Estimated by a model fitted to DFT

Crystal, Theory, Remark, Work of separation [J/m²]
orthorhombic FeAl6(100)/cubic hafnium oxide (110), ML-predicted r²SCAN+rVV10, this method failed a lab check: work of separation, 1.96